- Ibam SiSe₂(100) grown on Fd-3m Si(111): ML-r2SCAN+rVV10 interface dipole potential step ΔV -0.49 eV
- P6₃mc MgTe(10-10) grown on R-3m Ba₂PCl(10-14): ML-r2SCAN+rVV10 interface dipole potential step ΔV 1.97 eV
- R3m NiS(02-21) on Pm-3m SrTiO3(100): ML-r2SCAN+rVV10 interface dipole potential step ΔV 0.72 eV
- P4₂/nmc HfO₂(101) grown on Ia-3 Lu₂O₃(110): ML-r2SCAN+rVV10 interface dipole potential step ΔV 1.76 eV
- Fd-3m TiW(100) [bcc (100)] on P-3m1 SrZn2P2(10-11): ML-r2SCAN+rVV10 interface dipole potential step ΔV 0.75 eV
- I4₁md NbAs(001) grown on Pnma InO₂H(100): ML-r2SCAN+rVV10 interface dipole potential step ΔV 0.11 eV
- R-3m KPrS₂(10-14) grown on F-43m ScPtSb(110): ML-r2SCAN+rVV10 interface dipole potential step ΔV -1.18 eV
- P6₃/mmc Ta₂AlC(0001) grown on R-3m Ca₂AsI(0001): ML-r2SCAN+rVV10 interface dipole potential step ΔV 0.93 eV